Properties predicted by machine learning for real and hypothetical materials

CoPt(101) (P4/mmm) on Cu2CdGeTe4(001) (I-42m) by ML-r2SCAN+rVV10 with HSE06 band edges (remark: this method failed a lab check) → n-type barrier height 0.23 eV
Ag(111) (Fm-3m) on RbYS2(10-14) (R-3m) by ML-r2SCAN+rVV10 with HSE06 band edges (remark: this method failed a lab check) → n-type barrier height 0.88 eV
NiS(10-11) (R3m) on Sr3V2O8(0001) (R-3m) by ML-r2SCAN+rVV10 with HSE06 band edges (remark: this method failed a lab check) → n-type barrier height 3.51 eV
LaS(100) (Fm-3m) on OsAs2(010) (Pnnm) by ML-r2SCAN+rVV10 with HSE06 band edges (remark: this method failed a lab check) → n-type barrier height 0.29 eV
In(110) (I4/mmm) on BaZrN2(001) (P4/nmm) by ML-r2SCAN+rVV10 with HSE06 band edges (remark: this method failed a lab check) → n-type barrier height 0.49 eV
Ti2InN(0001) (P63/mmc) on K2PtCl6(111) (Fm-3m) by ML-r2SCAN+rVV10 with HSE06 band edges (remark: this method failed a lab check) → n-type barrier height 0.47 eV
LuS(100) (Fm-3m) on Cu2WS4(001) (I-42m) by ML-r2SCAN+rVV10 with HSE06 band edges (remark: this method failed a lab check) → n-type barrier height 0.47 eV
Fm-3m Pd(110) on R-3 La4Ti3O12(10-14) by ML-r2SCAN+rVV10 with HSE06 band edges (remark: this method failed a lab check) → n-type barrier height 1.71 eV